Properties predicted by machine learning for known or invented materials (not first-principles results):

Calculations on zirconium hafnium zinc oxide glass (Hf/(Zr+Hf+Zn) = 0.29, Zn/(Zr+Hf+Zn) = 0.13) with ML-r2SCAN (remark: a learned potential made the glass) yield a DC dielectric constant of 21.9.
With ML-r2SCAN, we obtain for titanium lutetium oxide glass (Lu/(Ti+Lu) = 0.12) (remark: a learned potential made the glass) a DC dielectric constant of 29.1.
With ML-r2SCAN, we obtain for SiBMgON glass (37.7 at.% Si, 2.5 at.% B, 1.2 at.% Mg, 15.2 at.% O and 43.4 at.% N) (remark: a learned potential made the glass) a DC dielectric constant of 7.46.
Calculations on amorphous Ga83Si17 oxide with ML-r2SCAN (remark: a learned potential made the glass) yield a DC dielectric constant of 9.7.
With ML-r2SCAN, we obtain for ZrMgON glass (33.9 at.% Zr, 5.1 at.% Mg, 37.2 at.% O and 23.8 at.% N) (remark: a learned potential made the glass) a DC dielectric constant of 27.0.
With ML-r2SCAN, we obtain for germanium aluminum tantalum oxide glass (Al/(Ge+Al+Ta) = 0.19, Ta/(Ge+Al+Ta) = 0.14) (remark: a learned potential made the glass) a DC dielectric constant of 7.42.
Calculations on titanium tantalum yttrium oxide glass (Ta/(Ti+Ta+Y) = 0.15, Y/(Ti+Ta+Y) = 0.08) with ML-r2SCAN (remark: a learned potential made the glass) yield a DC dielectric constant of 28.6.
With ML-r2SCAN, we obtain for aluminum phosphorus calcium oxide glass (P/(Al+P+Ca) = 0.08, Ca/(Al+P+Ca) = 0.07) (remark: a learned potential made the glass) a DC dielectric constant of 8.1.
Calculations on amorphous Hf63Lu37 oxynitride with 50% N with ML-r2SCAN (remark: a learned potential made the glass) yield a DC dielectric constant of 22.1.
Calculations on aluminum yttrium hafnium oxide glass (Y/(Al+Y+Hf) = 0.3, Hf/(Al+Y+Hf) = 0.25) with ML-r2SCAN (remark: a learned potential made the glass) yield a DC dielectric constant of 14.5.
With ML-r2SCAN, we obtain for aluminum tantalum silicon oxide glass (Ta/(Al+Ta+Si) = 0.43, Si/(Al+Ta+Si) = 0.06) (remark: a learned potential made the glass) a DC dielectric constant of 11.4.
With ML-r2SCAN, we obtain for gallium indium tantalum tin oxide glass (In/(Ga+In+Ta+Sn) = 0.32, Ta/(Ga+In+Ta+Sn) = 0.11, Sn/(Ga+In+Ta+Sn) = 0.09) (remark: a learned potential made the glass) a DC dielectric constant of 14.3.
With ML-r2SCAN, we obtain for amorphous Zr73Nb17Lu10 oxide (remark: a learned potential made the glass) a DC dielectric constant of 23.1.
Calculations on Ge–Te–S glass (54 at.% Ge, 20 at.% Te and 26 at.% S) with ML-r2SCAN (remark: a learned potential made the glass) yield a DC dielectric constant of 24.6.
Calculations on Ge–Sb–Se glass (58 at.% Ge, 19 at.% Sb and 23 at.% Se) with ML-r2SCAN (remark: a learned potential made the glass) yield a DC dielectric constant of 26.1.
Calculations on tantalum zirconium oxide glass (Zr/(Ta+Zr) = 0.34) with ML-r2SCAN (remark: a learned potential made the glass) yield a DC dielectric constant of 20.2.